Q: What does ML-r²SCAN give for Cs3CuGeF8 (space group Amm2)?
A: The spacing between the uppermost valence band and the next one of like spin is 0.150 eV.

Task: estimate the ML-r²SCAN+U result for SrMn2O6 (space group P1).
Answer: spacing between the uppermost valence band and the next one of like spin 0.095 eV

Q: What does ML-r²SCAN+U+rVV10 give for Cr2TcO8 (space group Cmm2)?
A: The spacing between the uppermost valence band and the next one of like spin is 0.011 eV.

Q: What does ML-r²SCAN+U give for NiAl2TeO6 (space group C2/c)?
A: The spacing between the uppermost valence band and the next one of like spin is 0.014 eV.

Task: estimate the ML-r²SCAN+U result for LiMnTlF6 (space group P42nm).
Answer: spacing between the uppermost valence band and the next one of like spin 0.002 eV

Task: estimate the ML-r²SCAN result for CrTa2O5N (space group Cmmm).
Answer: spacing between the uppermost valence band and the next one of like spin 0.091 eV

Task: estimate the ML-r²SCAN+U result for TlCa5Co2(SeO3)8 (space group C2).
Answer: spacing between the uppermost valence band and the next one of like spin 0.052 eV

Task: estimate the ML-r²SCAN result for Li3Y2USe6 (space group C2/m).
Answer: spacing between the uppermost valence band and the next one of like spin 0.007 eV

Q: What does ML-r²SCAN give for CsRuF4 (space group I41/a)?
A: The spacing between the uppermost valence band and the next one of like spin is 0.007 eV.

Task: estimate the ML-r²SCAN+U result for Na3HfV2O9 (space group P21/c).
Answer: spacing between the uppermost valence band and the next one of like spin 0.001 eV

Task: estimate the ML-r²SCAN+U result for CuMn2N5O16 (space group Pc).
Answer: spacing between the uppermost valence band and the next one of like spin 0.024 eV

Q: What does ML-r²SCAN+U give for AgInCr4O8 (space group I4mm)?
A: The spacing between the uppermost valence band and the next one of like spin is 0.007 eV.